IIRC the ML-estimated θ_D of K0.79LaZn0.396Bi1.584 is around 160 K.

At room temperature the ML-estimated Debye characteristic temperature of NbRuTe is approximately 220 K.

The room-temperature ML-estimated Debye temperature in Nb0.41Mo0.59B2 is 778 K.

The room-temperature ML-estimated Debye temperature for ClFe4Mn3O7 is approximately 434 K.